These calculated values have been blurred a little, so none is exact

Within approximate HSE06, substitutional Nb on the Hf site immediately neighbouring the N_O substitutional defect in monoclinic HfO2 (P21/c) is found to have a binding energy of the pair in charge state +3 of 0.19 eV.
The C_N-F_N complex in wurtzite GaN was studied in approximate HSE06, where its binding energy (attraction positive) for C_N(-1) + F_N(0) → C_N–F_N(-1) equals 0.35 eV.
A complex of N at a site normally held by O and the N-on-O substitution at nearest-neighbour separation in θ-Al2O3 was studied in approximate HSE06, where its energy gain upon N_O(0) + N_O(0) → N_O–N_O(0) equals 2.38 eV.
Substitutional Pt on the Si site next to Bi substituting for Si in diamond cubic Si (Fd-3m) was studied in approximate HSE06 (remark: at or just beyond a band edge in HSE06), where its CBM-referenced depth of ε(+2/+1) equals 1.57 eV.